Ni3Zn7Ga2 in P2/m by ML-DFT (r2SCAN) → light transmittance τv of a 10 nm layer 22.7 %
hexagonal Y6ZnSi3AgSn4Rh3 in #187 by ML-DFT (r2SCAN) → light transmittance τv of a 10 nm layer 27.3 %